Estimated by a model fitted to DFT

Calculations on NbC(100) on top of RbCl(100) with surrogate r2SCAN+rVV10 (remark: this method failed a lab check: work of separation) yield a work of separation of 0.4 J/m².